Machine-learning estimates, not calculations

formula, symmetry, case, functional, result
silicon, -, interstitial carbon next to a sodium atom at an interstitial site, ML-estimated HSE06, stabilization energy of the pair in C_i(-1) + Na_i(+1) + e⁻ → C_i–Na_i(-1) 1.12 eV
α-Al2O3, -, Y occupying one Al site and the Hf_Al substitutional defect side by side, ML-predicted HSE06, binding energy (positive if they attract) (between neutral defects) 0.5 eV
bixbyite In2O3, -, nearest-neighbour pair of one Sb atom in place of a host In atom and Zr at a site normally held by In, surrogate HSE06, binding energy at E_F = the host's own trapped hole's level -0.62 eV
β-Ga2O3, -, nearest-neighbor pair of Cl at an O site and a Ba atom occupying a Ga site, ML-predicted HSE06, binding energy evaluated at mid-gap 0.69 eV
bulk 2H-MoS2, -, C_i defect in the first coordination shell of the F interstitial, estimated HSE06, binding energy for E_F pinned at mid-gap 1.23 eV
sinoite (Si2N2O), -, N_O-Cu_i pair, surrogate HSE06, association energy for N_O(-1) + Cu_i(+1) → N_O–Cu_i(0) 1.61 eV
monoclinic ZrO2, -, nearest-neighbour configuration of an empty Zr lattice site and the Y-on-Zr substitution, ML-HSE06, binding energy (positive if they attract) (Y_Zr(-1) + v_Zr(-4) → Y_Zr–v_Zr(-5)) -0.5 eV
wurtzite GaN, P63mc, P-on-N substitution as a nearest neighbour of interstitial Na, surrogate HSE06, binding energy of the pair in charge state +1 0.22 eV
zinc-blende SiGe, F-43m, "nearest-neighbour configuration of a single Li atom replacing Ge and Mg at a site normally held by Ge, an ordered alloy", estimated HSE06, pair binding energy at total charge -2 0.61 eV
bixbyite Y2O3, -, N at a site normally held by O as a nearest neighbour of Ti occupying one Y site, surrogate HSE06, reaction energy gain for N_O(-1) + Ti_Y(-1) → N_O–Ti_Y(-2) 0.08 eV
4H-SiC, P63mc, nearest-neighbour pair of the P-on-Si substitution and the W_Si substitutional defect, estimated HSE06, fixed-charge binding energy (q = 0) 0.61 eV
quartz-type GeO2, -, "nearest-neighbor pair of an extra, interstitial F atom and a Be_Ge substitution", ML-HSE06, binding energy at E_F = the conduction band's bottom -1.46 eV
2H-AlN, -, nearest-neighbor pair of Y at an Al site and substitutional Mo on the Al sublattice, surrogate HSE06, pair binding energy (Mo_Al(+3) + Y_Al(0) → Mo_Al–Y_Al(+3)) 0.06 eV
low quartz (SiO2), -, C interstitial with Al on the Si sublattice as its nearest neighbour, ML-predicted HSE06, defect-pair binding energy for Al_Si(-1) + C_i(+1) → Al_Si–C_i(0) 1.53 eV
2H-WSe2, -, Sc on W's site next to a vacancy of W, estimated HSE06, "complex binding energy, Sc_W(-1) + v_W(-1) → Sc_W–v_W(-2) 0.92 eV"
monoclinic HfO2, -, one C atom in an interstitial position as a nearest neighbour of the Si-on-Hf substitution, ML-HSE06, binding energy of the neutral pair 2.19 eV
tetragonal SrTiO3, -, one In atom in place of a host Ti atom and Ni at a site normally held by Sr on neighbouring sites, ML-estimated HSE06, binding energy for all-neutral constituents 0.25 eV
InGaZnO4, P2/m, "As on Zn's site next to a vacancy of O, an ordered alloy", surrogate HSE06, fixed-charge binding energy for As_Zn(+1) + v_O(+2) → As_Zn–v_O(+3) -0.11 eV
"Hf0.5Zr0.5O2 in hafnia's polar orthorhombic form, with Hf and Zr in alternate (001) planes", -, Re_Zr substitution beside substitutional silver on the hafnium sublattice, ML-estimated HSE06, binding energy (positive if they attract) (Ag_Hf(-3) + Re_Zr(-1) → Ag_Hf–Re_Zr(-4)) -0.15 eV
diamond, -, complex of P at a C site and a Na atom at an interstitial site, surrogate HSE06, binding energy (positive if they attract) (Fermi level at the conduction band's bottom) 1.75 eV
hafnon (HfSiO4), -, Ni_Hf substitutional defect with one Na atom in place of a host Hf atom as its nearest neighbour, ML-HSE06, binding energy evaluated at the conduction band's bottom -2.25 eV
rock-salt MgO, -, single F atom replacing O in the first coordination shell of the Ba-on-Mg substitution, ML-predicted HSE06, charge-neutral pair binding energy 0.58 eV
diamond-cubic Ge, Fd-3m, single Zn atom replacing Ge with a single N atom replacing Ge as its nearest neighbour, surrogate HSE06, binding energy (positive if they attract) (between neutral defects) 1.72 eV
cubic Sc2O3, -, Ga on Sc's site next to Mn on Sc's site, ML-predicted HSE06, binding energy (positive if they attract) (Fermi level at the conduction band's bottom) -0.56 eV